Estimated by a model fitted to DFT

- monoclinic TaS3(10-2) on hexagonal CuS(0001): surrogate r2SCAN+rVV10 interface separation energy 0.5 J m-2
- zircon-type TbVO4(100) on tetragonal CuGaSe2(110): surrogate r2SCAN+rVV10 interface separation energy 0.6 J m-2
- tetragonal NbPd3(001) on monoclinic ZrS3(001): surrogate r2SCAN+rVV10 (remark: this method failed a lab check: work of separation) interface separation energy 2.2 J m-2
- tetragonal Zr2Ni(101) on cubic NbRuSb(110): surrogate r2SCAN+rVV10 (remark: this method failed a lab check: work of separation) interface separation energy 3.5 J m-2
- P4/mmm SrNb4O6(001) on P3121 BaZnO2(10-12): surrogate r2SCAN+rVV10 (remark: this method failed a lab check: work of separation) interface separation energy 1.5 J m-2
- cubic ZrO2(111) on pyrite-type PtAs2(100): surrogate r2SCAN+rVV10 interface separation energy 0.5 J m-2
- Fm-3m Ir(111) on F-43m YNiBi(110): surrogate r2SCAN+rVV10 (remark: this method failed a lab check: work of separation) interface separation energy 3.2 J m-2
- trigonal BaMg2As2(0001) on tetragonal BaTiO3(110): surrogate r2SCAN+rVV10 interface separation energy 1.1 J m-2
- δ-NbN(100) on tetragonal CoGa3(001): surrogate r2SCAN+rVV10 interface separation energy 2.1 J m-2
- rock salt-type VN(110)/Mo(110) interface: surrogate r2SCAN+rVV10 (remark: this method has passed no lab check, and failed one on pairs that react) work of interfacial separation per unit area 4.3 J m-2
- ilmenite-type MgTiO3(0001)/Co(0001) interface: surrogate r2SCAN+rVV10 (remark: this method failed a lab check: a work of adhesion's change between two substrates) work of interfacial separation per unit area 0.7 J m-2
- hexagonal NbAu2(10-10) on rhombohedral LaCuO3(11-20): surrogate r2SCAN+rVV10 interface separation energy 4.8 J m-2
- orthorhombic Ta5B6(010) on hexagonal Ta2GaC(0001): surrogate r2SCAN+rVV10 interface separation energy 6.3 J m-2
- double perovskite Ca3WO6(001) on monoclinic La2Si2O7(001): surrogate r2SCAN+rVV10 interface separation energy 1.2 J m-2
- cubic Sr3SnO(100) on CrB-type TaB(010): surrogate r2SCAN+rVV10 interface separation energy 2.2 J m-2
- monoclinic NbAs2(20-1) on rhombohedral RbHoSe2(11-20): surrogate r2SCAN+rVV10 (remark: this method failed a lab check: work of separation) interface separation energy 0.8 J m-2